Values estimated by a neural network for possibly hypothetical materials (not simulated directly).

With ML-r2SCAN+U, we obtain for NiWO4 (Pc, no. 7) a V/N of 10.8 A^3/atom.
Calculations on MnTe3O8 (C2/c, no. 15) with ML-r²SCAN yield a r2SCAN band gap without spin-orbit coupling of 2.39 eV.